Approximate values from a learned model for real and hypothetical materials (not calculations)

With ML-r2SCAN, we obtain for the interchange of one Ga atom and one Ge atom in GdGaGe (space group P6₃/mmc, hexagonal) (charge: 0) a total energy change on exchanging the positions of two nearby atoms of 0.51 eV.
With ML-r2SCAN, we obtain for Ga and Ge on each other's sites in Mn4GaGeC2 (space group P-6m2) (charge: 0) a total energy change on exchanging the positions of two nearby atoms of -0.12 eV.
Calculations on Mg and As on each other's sites in Mg14As5 (space group Pnma) (charge: 0) with ML-r2SCAN yield a total energy change on exchanging the positions of two nearby atoms of 1.50 eV.
Calculations on the interchange of one Cu atom and one Mn atom in Cu₃MnTe₄ (space group P4̄3m, cubic) (charge: 0) with ML-r2SCAN+rVV10 yield a total energy change on exchanging the positions of two nearby atoms of 0.23 eV.
With ML-r2SCAN, we obtain for the interchange of one Sn atom and one Sc atom in Sc₃SnCN (space group P3̄m1, trigonal) (charge: 0) a total energy change on exchanging the positions of two nearby atoms of 4.03 eV.
Calculations on the interchange of one In atom and one Sc atom in ScIr₂In (space group Fm3̄m, cubic) (charge: 0) with ML-r2SCAN yield a total energy change on exchanging the positions of two nearby atoms of 1.33 eV.
Calculations on the interchange of one Nb atom and one P atom in TaNbP₂O₁₀ (space group R3̄m, rhombohedral) (charge: 0) with ML-r2SCAN yield a total energy change on exchanging the positions of two nearby atoms of 2.29 eV.
Calculations on Ni and Si on each other's sites in LaNi2Si2 (space group I4/mmm) (charge: 0) with ML-r2SCAN yield a total energy change on exchanging the positions of two nearby atoms of 1.57 eV.
Calculations on the interchange of one O atom and one Te atom in Si₂TeO₃ (space group Cm, monoclinic) (charge: 0) with ML-r2SCAN+rVV10 yield a total energy change on exchanging the positions of two nearby atoms of 2.43 eV.
Calculations on the interchange of one Hf atom and one Zr atom in Hf₇ZrO₁₆ (space group P1, triclinic) (charge: 0) with ML-r2SCAN yield a total energy change on exchanging the positions of two nearby atoms of -0.05 eV.
Calculations on the interchange of one Ni atom and one La atom in LaNiP₂ (space group Pmc2₁, orthorhombic) (charge: 0) with ML-r2SCAN yield a total energy change on exchanging the positions of two nearby atoms of 4.77 eV.
Calculations on the interchange of one Cd atom and one Na atom in Na₂CdGeSe₄ (space group I4̄2m, tetragonal) (charge: 0) with ML-r2SCAN yield a total energy change on exchanging the positions of two nearby atoms of 0.60 eV.
Calculations on Ac and Sr on each other's sites in SrAcAl3O7 (space group Cmm2) (charge: 0) with ML-r2SCAN yield a total energy change on exchanging the positions of two nearby atoms of 0.06 eV.
With ML-r2SCAN+rVV10, we obtain for the interchange of one Al atom and one S atom in AlS (space group Pm3̄n, cubic) (charge: 0) a total energy change on exchanging the positions of two nearby atoms of 4.13 eV.
With ML-r2SCAN+U, we obtain for Mg and Cr on each other's sites in Ca3MgCr8O16 (space group P-4) (charge: 0) a total energy change on exchanging the positions of two nearby atoms of 0.47 eV.
With ML-r2SCAN, we obtain for the interchange of one Ag atom and one As atom in Ag₃AsPd₂Cl₂F₁₀ (space group P2₁, monoclinic) (charge: 0) a total energy change on exchanging the positions of two nearby atoms of 3.13 eV.